Machine-learning estimates, not calculations

- film of hexagonal ZrNi3(10-11) on tetragonal Ta2Ni(101): estimated r2SCAN+rVV10 interfacial work of separation 5.4 J m⁻²
- film of cubic TiN(100) on tetragonal FeNi(001): estimated r2SCAN+rVV10 interfacial work of separation 3 J m⁻²
- P4/mmm NbRu(101) on P-6m2 WC(10-10): estimated r2SCAN+rVV10 interfacial work of separation 5.2 J m⁻²
- film of chalcopyrite CuBS2(101) on rhombohedral GaF3(01-12): estimated r2SCAN+rVV10 interfacial work of separation 0.6 J m⁻²
- Co2Si-type Ni2Si(101)/Au(111) interface: estimated r2SCAN+rVV10 (remark: this method has passed no lab check, and failed one on pairs that react) interfacial work of separation 2.7 J m⁻²
- Ca(111) on YSi(111) (CrB structure): estimated r2SCAN+rVV10 (remark: this method has passed no lab check, and failed one on pairs that react) interfacial work of separation 1.4 J m⁻²
- zircon-type YVO4(110)/La(001) interface: estimated r2SCAN+rVV10 (remark: this method failed a lab check: a work of adhesion's change between two substrates) interfacial work of separation 1.5 J m⁻²
- film of tetragonal MoSi2(001) on D03 LaMg3(111): estimated r2SCAN+rVV10 interfacial work of separation 2.9 J m⁻²
- film of hexagonal YB2(11-20) on C49 ZrSi2(021): estimated r2SCAN+rVV10 interfacial work of separation 2.3 J m⁻²
- Pm-3m LuPd(110) on Pm-3m HoHg(110): estimated r2SCAN+rVV10 interfacial work of separation 2.2 J m⁻²
- film of tetragonal Hf5Te4(100) on cubic ScAs(100): estimated r2SCAN+rVV10 interfacial work of separation 0.4 J m⁻²
- film of cubic CeO2(111) on cubic Cs2PbCl6(111): estimated r2SCAN+rVV10 interfacial work of separation 0.4 J m⁻²
- film of fcc Ag(100) on γ′-Cu3Al(021): estimated r2SCAN+rVV10 interfacial work of separation 2.2 J m⁻²
- film of hexagonal MnAs(10-10) on orthorhombic SrH2(100): estimated r2SCAN+rVV10 (remark: this method failed a lab check: work of separation) interfacial work of separation 1 J m⁻²
- film of rhombohedral RbNdS2(10-14) on cubic InSb(110): estimated r2SCAN+rVV10 interfacial work of separation 0.4 J m⁻²
- film of orthorhombic Pt3Ge2(101) on FeB-type ZrGe(001): estimated r2SCAN+rVV10 interfacial work of separation 2.3 J m⁻²